film of YRh on ZnTe (001) | ML-r2SCAN with HSE06 band edges (remark: this method failed a lab check) | p-type Schottky barrier height: 1.21 eV
monoclinic potassium thallium silver iodide (KTlAgI3) (P21/m, monoclinic) | ML-r2SCAN+rVV10 | predicted volume deformation potential of the minimum direct band gap: 0.56 eV
tetragonal lithium copper bismuth telluride (Li2CuBiTe4) (I-42m, tetragonal) | ML-r2SCAN+rVV10 | reflectivity for light of wavelength 650 nm: 30.4 %
In6S7 (001) [P21/m] on Li3P (10-10) [P63/mmc] | ML-r2SCAN+rVV10 | interface dipole Δ: 1.83 eV